Read every value below as a machine-learned estimate of what the stated method would give, not as a calculation or measurement. Some random noise has been added.

For the dopant segregation energy (positive if the dopant prefers the semiconductor interior to every interface site) of IrSn2 on Ge(110) with the Zr_i defect at the interface (remark: an idealized interface), surrogate DFT-r2SCAN yields -2.6 eV.
Surrogate DFT-r2SCAN | one Te atom in place of a host Si atom located at the Si(001)/Pt boundary (remark: an idealized interface) | interface segregation energy (lowest-energy interface site minus semiconductor bulk site) | -1.8 eV
Method: surrogate DFT-r2SCAN; property: interfacial segregation energy (energy at the preferred interface site, taking the semiconductor interior as zero); structure: interstitial O at the boundary between Si(001) and a film of BaSi6 (remark: an idealized interface); value: -2.0 eV.
The surrogate DFT-r2SCAN number for the interfacial segregation energy (energy at the preferred interface site, taking the semiconductor interior as zero) of a single Au interstitial at the interface that Si(111) forms with Ir (remark: an idealized interface) is about -2.6 eV.
